Neural-network predictions for possibly hypothetical materials.

According to ML-r2SCAN meta-GGA, a CaSrP2O7(001) slab (P-1, no. 2) (from the bulk band edges) has an ionization potential of 7.33 eV.
According to ML-r2SCAN meta-GGA, a KNi2CoO6(170) slab (Cmcm, no. 63) (from the bulk band edges) has an ionization potential of 5.75 eV.
According to ML-r2SCAN meta-GGA, a CsRb2SiF7(110) slab (P4/mbm, no. 127) (from the bulk band edges) has an ionization potential of 5.74 eV.
At the ML-HSE06 hybrid DFT level, a CuHg8Zn7O16(1-10) slab (P-1, no. 2) (from the bulk band edges) shows an ionization potential of 6.34 eV.
At the ML-HSE06 hybrid DFT level, a Sc11W12SbO48(001) slab (P2/m, no. 10) (from the bulk band edges) shows an ionization potential of 5.68 eV.
According to ML-HSE06 hybrid DFT, a Ba3Ir(CN)3(10-10) slab (P6_3/m, no. 176) (from the bulk band edges) has an ionization potential of 2.05 eV.
At the ML-r2SCAN meta-GGA level, a PtAs2O6(210) slab (Pmna, no. 53) (from the bulk band edges) shows an ionization potential of 7.22 eV.
According to ML-HSE06 hybrid DFT, the (001) surface of Li2CoSnO4 (C2) (from the bulk band edges) has an ionization potential of 4.80 eV.
At the ML-HSE06 hybrid DFT level, a Ba8AgP5(011) slab (P1, no. 1) (from the bulk band edges) shows an ionization potential of 2.75 eV.
According to ML-r2SCAN meta-GGA, the (201) surface of Ti3N4 (trititanium tetranitride) (C2/m, no. 12) (from the bulk band edges) has an ionization potential of 5.70 eV.
At the ML-HSE06 hybrid DFT level, a TlPt2S3(0001) slab (P-3m1, no. 164) (from the bulk band edges) shows an ionization potential of 5.01 eV.
According to ML-HSE06 hybrid DFT, the (010) surface of LaCuW2O8 (P-1) (from the bulk band edges) has an ionization potential of 6.18 eV.
At the ML-HSE06 hybrid DFT level, a TiPdPb(110) slab (F-43m, no. 216) (from the bulk band edges) shows an ionization potential of 4.46 eV.
According to ML-r2SCAN+U+rVV10, the (31-1) surface of EuSnI4 (P2/m) (from the bulk band edges) has an ionization potential of 4.39 eV.
At the ML-HSE06 hybrid DFT level, the (4-1-32) surface of CdS2O6F2 (cadmium fluorosulfate) (R-3, no. 148) (from the bulk band edges) shows an ionization potential of 9.65 eV.
At the ML-r2SCAN meta-GGA level, the (012) surface of AgBSeTe (I212121) (from the bulk band edges) shows an ionization potential of 5.23 eV.
At the ML-r2SCAN meta-GGA level, the (11-26) surface of K3NaIrO6 (R-3c) (from the bulk band edges) shows an ionization potential of 3.96 eV.
According to ML-r2SCAN meta-GGA, the (10-11) surface of La(BF4)3 (P63/m) (from the bulk band edges) has an ionization potential of 10.60 eV.
According to ML-r2SCAN meta-GGA, a CaZnO2(101) slab (Pnma, no. 62) (from the bulk band edges) has an ionization potential of 4.60 eV.
According to ML-r2SCAN meta-GGA, a Cd3CoCr8S16(11-20) slab (P6_3mc, no. 186) (from the bulk band edges) has an ionization potential of 5.78 eV.
According to ML-HSE06 hybrid DFT, a Ba3Zn6Ag8P24(010) slab (Fdd2, no. 43) (from the bulk band edges) has an ionization potential of 4.63 eV.
According to ML-r2SCAN meta-GGA, a Na2LiCoF6(001) slab (P2_1/c, no. 14) (from the bulk band edges) has an ionization potential of 6.61 eV.
According to ML-HSE06 hybrid DFT, the (100) surface of NiF2 (nickel difluoride) (Pa-3, no. 205) (from the bulk band edges) has an ionization potential of 9.00 eV.
At the ML-HSE06 hybrid DFT level, a Mg2SeO(001) slab (I-4m2, no. 119) (from the bulk band edges) shows an ionization potential of 6.24 eV.
At the ML-HSE06 hybrid DFT level, the (011) surface of SrPr2MgO5 (Immm) (from the bulk band edges) (remark: 4f levels left out) shows an ionization potential of 4.76 eV.
At the ML-r2SCAN+U level, a SrSeP2O7(100) slab (P2_1/c, no. 14) (from the bulk band edges) shows an ionization potential of 7.23 eV.
According to ML-r2SCAN meta-GGA, a Sn2Nb2O7(001) slab (C2/c, no. 15) (from the bulk band edges) has an ionization potential of 5.72 eV.
According to ML-HSE06 hybrid DFT, a Ca3VCs3(010) slab (Cmcm, no. 63) (from the bulk band edges) has an ionization potential of 2.42 eV.
At the ML-r2SCAN meta-GGA level, a KBiTa4O4F16(110) slab (Pnn2, no. 34) (from the bulk band edges) shows an ionization potential of 9.21 eV.
At the ML-r2SCAN meta-GGA level, the (120) surface of HgZn3S4 (Pmn21) (from the bulk band edges) shows an ionization potential of 6.10 eV.
According to ML-r2SCAN+rVV10, a Be4PoTe3(120) slab (Pmn2_1, no. 31) (from the bulk band edges) has an ionization potential of 5.10 eV.
At the ML-r2SCAN+rVV10 level, a Sr3YSb3(111) slab (Cmce, no. 64) (from the bulk band edges) shows an ionization potential of 3.09 eV.